# Output of a DFT surrogate for known or invented materials (not calculations)

With an ML model of a dielectric-dependent hybrid with spin–orbit coupling, we obtain for the junction between Ba0.5Sr0.5ZrO3 and La0.5Y0.5Al0.5Lu0.5O3 (substrate: BaSnO3(001)) (remark: this method failed a lab check) a barrier height for electrons going from Ba0.5Sr0.5ZrO3 to La0.5Y0.5Al0.5Lu0.5O3 of 1.61 eV.

Calculations on the junction between PbHfO3 and PbTiO3 (substrate: SrTiO3(001)) with an ML model of a dielectric-dependent hybrid with spin–orbit coupling (remark: this method failed a lab check) yield a barrier height for electrons going from PbHfO3 to PbTiO3 of -0.49 eV.

Calculations on SrSnO3/BiSc0.25In0.75O3 on BaTiO3(001) with an ML model of a dielectric-dependent hybrid with spin–orbit coupling (remark: this method failed a lab check) yield a barrier height for electrons going from SrSnO3 to BiSc0.25In0.75O3 of 0.74 eV.

With an ML model of a dielectric-dependent hybrid with spin–orbit coupling, we obtain for the junction between β-Al0.75Ga1.25O3 and β-Al1.25In0.5Ga0.25O3 (substrate: β-AlIn0.25Ga0.75O3(001)) (remark: this method failed a lab check) a barrier height for electrons going from β-Al0.75Ga1.25O3 to β-Al1.25In0.5Ga0.25O3 of -0.21 eV.

Calculations on PbSnO3/CaHf0.5Sn0.5O3 on KTa0.25Nb0.75O3(001) with an ML model of a dielectric-dependent hybrid with spin–orbit coupling (remark: this method failed a lab check) yield a barrier height for electrons going from PbSnO3 to CaHf0.5Sn0.5O3 of 2.51 eV.

Calculations on the junction between BiAl0.5Sc0.5O3 and PbTiO3 (substrate: BaTiO3(001)) with an ML model of a dielectric-dependent hybrid with spin–orbit coupling (remark: this method failed a lab check) yield a barrier height for electrons going from BiAl0.5Sc0.5O3 to PbTiO3 of -0.47 eV.

Calculations on the junction between LaAl0.75Lu0.25O3 and PbTiO3 (substrate: PbTiO3(001)) with an ML model of a dielectric-dependent hybrid with spin–orbit coupling (remark: this method failed a lab check) yield a barrier height for electrons going from LaAl0.75Lu0.25O3 to PbTiO3 of -2.77 eV.

Calculations on the junction between CaTiO3 and CaSnO3 (substrate: LSAT(001)) with an ML model of a dielectric-dependent hybrid with spin–orbit coupling (remark: this method failed a lab check) yield a barrier height for electrons going from CaTiO3 to CaSnO3 of 0.58 eV.

With an ML model of a dielectric-dependent hybrid with spin–orbit coupling, we obtain for the junction between β-AlIn0.5Ga0.5O3 and β-Al1.25In0.25Ga0.5O3 (substrate: β-Al1.25Ga0.75O3(001)) (remark: this method failed a lab check) a barrier height for electrons going from β-AlIn0.5Ga0.5O3 to β-Al1.25In0.25Ga0.5O3 of 0.66 eV.

Calculations on the junction between β-Al0.5Ga1.5O3 and β-Al0.25In0.25Ga1.5O3 (substrate: β-AlGaO3(−201)) with an ML model of a dielectric-dependent hybrid with spin–orbit coupling (remark: this method failed a lab check) yield a barrier height for electrons going from β-Al0.5Ga1.5O3 to β-Al0.25In0.25Ga1.5O3 of -0.31 eV.

Calculations on the junction between La0.5Y0.5ScO3 and KTa0.5Nb0.5O3 (substrate: KNbO3(001)) with an ML model of a dielectric-dependent hybrid with spin–orbit coupling (remark: this method failed a lab check) yield a barrier height for electrons going from La0.5Y0.5ScO3 to KTa0.5Nb0.5O3 of -3.00 eV.

With an ML model of a dielectric-dependent hybrid with spin–orbit coupling, we obtain for the junction between LaAl0.75Lu0.25O3 and KTa0.25Nb0.75O3 (substrate: NdScO3(001)) (remark: this method failed a lab check) a barrier height for electrons going from LaAl0.75Lu0.25O3 to KTa0.25Nb0.75O3 of -3.09 eV.

Calculations on the junction between SrSn0.25Ti0.75O3 and KTaO3 (substrate: KTa0.5Sb0.5O3(001)) with an ML model of a dielectric-dependent hybrid with spin–orbit coupling (remark: this method failed a lab check) yield a barrier height for electrons going from SrSn0.25Ti0.75O3 to KTaO3 of -0.16 eV.

Calculations on the junction between β-Al0.75In0.25GaO3 and β-Al0.75In0.5Ga0.75O3 (substrate: β-AlGaO3(010)) with an ML model of a dielectric-dependent hybrid with spin–orbit coupling (remark: this method failed a lab check) yield a barrier height for electrons going from β-Al0.75In0.25GaO3 to β-Al0.75In0.5Ga0.75O3 of -0.64 eV.

Calculations on the junction between K0.5Na0.5TaO3 and CaTiO3 (substrate: Ba0.5Ca0.5TiO3(001)) with an ML model of a dielectric-dependent hybrid with spin–orbit coupling (remark: this method failed a lab check) yield a barrier height for electrons going from K0.5Na0.5TaO3 to CaTiO3 of 0.07 eV.

With an ML model of a dielectric-dependent hybrid with spin–orbit coupling, we obtain for the junction between KTaO3 and NaSbO3 (substrate: AgNbO3(001)) (remark: this method failed a lab check) a barrier height for electrons going from KTaO3 to NaSbO3 of -1.13 eV.